Estimates, from a fitted model

Columns: ML-estimated lattice parameter a [Å]; ML-estimated formation enthalpy [eV/atom]; ML-estimated Debye temperature [kelvin]
P4/nmm YMgPO 3.913, -2.4, 487
P6₃/mmc Ca₃(BO₃)P 4.759, -2.7, 497
F4̄3m Co₀.₉₂Ni₀.₀₈Be₅ 7.34, -0.20, 870
P6₃/mcm Nb₄.₉₅₂Si₂.₅₉₂Ge₀.₂₈₈Ga₀.₁₆₈ 8.08, -0.63, 478
Fm-3m Dy1.7Ni19.32Co1.68B6 10.83, -0.33, 437
F-43m MgRuTa4 7.83, -0.12, 291
I4₁/acd RbAl 7.86, -0.01, 163
P6₃/mcm ScH₆Au₃C₆N₆O₃ 8.04, -0.20, 189
I4/mcm Ca31Sb20 8.51, -1.1, 247
I4̄3m Mg₈Cu₅ 8.98, -0.10, 387
R-3m Nb7Ni6 5.632, -0.23, 385
P4mm Pd₃SiTb 5.117, -0.9, 266
I4/mmm Ba₂CoO₂F₂ 3.992, -3.0, 311
P4₂/mnm NaSr₂NiN₂ 5.981, -0.61, 307
Fm3̄m Nd₂₁V₈Bi₇C₁₂ 9.20, -0.65, 258